Estimates, from a fitted model

# ML-estimated lattice thermal conductivity [W m⁻¹ K⁻¹]; ML-estimated formation enthalpy [eV/atom]; ML-estimated Debye temperature [K]
La0.98Yb0.02Na0.97Ir2: 3.35 -0.35 190
Os0.9Pt0.1S2 [No. 205]: 18.9 -0.48 400
ZrNb2S7: 2.35 -1.26 274
Cd2CaYAs3: 1.64 -0.90 263
Na2Hg(GeS3)2: 0.70 -0.69 203
GdZrSn: 4.31 -0.72 248
As2PtS: 11.9 -0.50 293
Al0.46In0.54AgTe2 [No. 122]: 1.04 -0.36 170